In2SiSb3 (P2_1/m, No. 11) by ML-r²SCAN+rVV10 → R at λ = 650 nm 52.9 %
CuZn4Al (Fmmm, No. 69) by ML-r2SCAN meta-GGA → R at λ = 650 nm 75.3 %